Estimates, from a fitted model

Each compound, then its ML-estimated elastic constant C13 [GPa]
Eu0.96Pt0.04 is 12.7
Fe15Ga26 is 79
F2 is 2.73
Na0.25K1.75Ge4O9 is 45.8
EuB2Fe3 is 69
Mn5Si2.25P0.75 is 54
Zr0.87Ce0.13O2 is 86
MnTlCl3 is 19.8
GaAsSe4 is 19.8
Os0.4Fe0.6 is 162
hexagonal RuSi2 (P6422) is 106
Ca(KO)2 is 27.0
tetragonal CeSIn5 (P4/mmm) is 36.9
CaSnF4 is 28.9
Dy0.7Gd0.3 is 24.0